- crystalline WYN2–amorphous ZrO2 interface: ML-r2SCAN meta-GGA (remark: a learned potential made the glass) unrelaxed work of separation 2.6 J/m²
- Zr2SiSb [P21/m]: ML-r2SCAN meta-GGA predicted band gap 0.0 eV
- Na7Li7F16 [P31c]: ML-r²SCAN+D4 (remark: without LO-TO splitting) highest zone-center phonon frequency 578 cm⁻¹
- Pd, single nickel impurity atom: ML-r2SCAN meta-GGA heat of solution from its element 0.0 eV
- LiCu2VSe4 [P-42m]: ML-r2SCAN meta-GGA (remark: without LO-TO splitting) highest zone-center phonon frequency 403 cm⁻¹
- YNbCo6Si5Mo2 [Cmmm, #65]: ML-r2SCAN meta-GGA formation energy -0.5 eV per atom
- R32 Ni3Se2(10-11) on Cmcm TiSi2(010): ML-r²SCAN+rVV10 (remark: this method failed a lab check) work of separation 2.2 J/m²
- sodium bismuth gold fluoride (NaBi2Au5F22) [P1, #1]: ML-r2SCAN meta-GGA shear modulus 11 GPa
- SnCuGa [P-62c]: ML-PBEsol+SOC resistivity at 300 K 14 μΩ cm
- InGaP2 (001)–CuAl interface: ML-r²SCAN with HSE06 band edges (remark: this method failed a lab check) electron barrier 0.8 eV
- Mg5GaSbPN5 [Cmmm]: ML-r2SCAN meta-GGA predicted band gap 1.1 eV
- amorphous Si0.78Ba0.22O1.78: ML-r²SCAN with HSE06's shift (remark: a learned potential made the glass; this method failed a lab check) predicted Tauc gap 6.4 eV
- BaSnO3–K0.5Na0.5TaO3 heterointerface on a (001) BaZr0.25Ti0.75O3 substrate: an ML model of a dielectric-dependent hybrid+SOC (remark: this method failed a lab check) hole barrier from the first layer into the second -0.4 eV
- cubic PbS (100)/scheelite-type HfGeO4 (112) interface: ML-r²SCAN+rVV10 with HSE06 band edges valence offset (film less substrate) 3.2 eV
- Zn4Th2Si5N12 [C2/m, #12], at 300 kelvin: ML-r2SCAN meta-GGA isotopically pure lattice thermal conductivity 6 W/(m K)
- cubic OsSi (100)/hexagonal Mg3BN3 (10-10): ML-r²SCAN+rVV10 (remark: this method failed a lab check) work of separation 2.1 J/m²